A fitted model's guesses for known or invented materials (not calculations)

We ran ML-r2SCAN+rVV10 on In2Ga5Bi3Se5S10 (F-43m, #216) (remark: without LO-TO splitting) and found that its highest zone-center phonon frequency is 369 cm-1.

We ran ML-r2SCAN meta-GGA on Si0.69Al0.31O1.56N0.19 glass (remark: a learned potential made the glass) and found that its static dielectric constant is 5.33.

When ScAl(InO3)2 (R-3, #148) is calculated with ML-r2SCAN meta-GGA, the electronic permittivity is 4.10.

When ML PtSe2 in contact with Ni(100) is calculated with ML-r2SCAN+rVV10 with HSE06 band edges (remark: this method failed a lab check), the electron barrier is 1.11 eV.